ML estimates for real and hypothetical materials (not first-principles results)

- rhombohedral PtCoO2 (0001)/cubic KMgF3 (100) contact: ML-r2SCAN+rVV10 with HSE06 band edges (remark: this method failed a lab check) electron barrier 3.6 eV
- cubic Y2C3 (100)/orthorhombic GeS (001) contact, lattice match 3: ML-r2SCAN+rVV10 with HSE06 band edges (remark: this method failed a lab check) electron barrier 0.9 eV
- P63/mmc Nb2AlC(10-10) on P213 ZrOS(110): ML-r2SCAN+rVV10 with HSE06 band edges (remark: this method failed a lab check) electron barrier 0.7 eV
- cubic TbMg (100)/monoclinic LaTaO4 (100) contact: ML-r2SCAN+rVV10 with HSE06 band edges (remark: this method failed a lab check; 4f levels left out) electron barrier 0.2 eV
- P63/mmc Ti3SiC2(0001) on Fd-3m C(100): ML-r2SCAN+rVV10 with HSE06 band edges (remark: this method failed a lab check) electron barrier 4.2 eV
- P-6m2 WC(10-10) on Pnma LaYO3(001), fit 3: ML-r2SCAN+rVV10 with HSE06 band edges (remark: this method failed a lab check) electron barrier 3.1 eV
- orthorhombic FeAl6 (001)/tetragonal CuInSe2 (101) contact: ML-r2SCAN+rVV10 with HSE06 band edges (remark: this method failed a lab check) electron barrier -0.1 eV
- Fd-3m LaPt2(110) on Pnma CaZrO3(010), fit 2: ML-r2SCAN+rVV10 with HSE06 band edges (remark: this method failed a lab check) electron barrier 1.6 eV
- tetragonal WB (001)/cubic BaZrO3 (100) contact: ML-r2SCAN+rVV10 with HSE06 band edges (remark: this method failed a lab check) electron barrier 1.7 eV
- P63/mmc Ti2GaC(0001) on P2/c ScNbO4(010): ML-r2SCAN+rVV10 with HSE06 band edges (remark: this method failed a lab check) electron barrier 0.7 eV
- cubic ZrRu (111)/tetragonal TeO2 (110) contact: ML-r2SCAN+rVV10 with HSE06 band edges (remark: this method failed a lab check) electron barrier 1.6 eV
- hexagonal Pd2Si (10-10)/trigonal Lu2O3 (0001) contact: ML-r2SCAN+rVV10 with HSE06 band edges (remark: this method failed a lab check) electron barrier 2.5 eV
- Fm-3m Pd(111) on P-4m2 InGaP2(100) [zincblende (110)]: ML-r2SCAN+rVV10 with HSE06 band edges (remark: this method failed a lab check) electron barrier 0.8 eV
- orthorhombic CoB (001)/orthorhombic GeSe (001) contact, lattice match 3: ML-r2SCAN+rVV10 with HSE06 band edges (remark: this method failed a lab check) electron barrier 0.9 eV
- cubic Cu (110)/tetragonal CuInS2 (110) contact: ML-r2SCAN+rVV10 with HSE06 band edges (remark: this method failed a lab check) electron barrier 0.2 eV
- cubic Cu (110)/orthorhombic YCuS2 (001) contact: ML-r2SCAN+rVV10 with HSE06 band edges (remark: this method failed a lab check) electron barrier 0.8 eV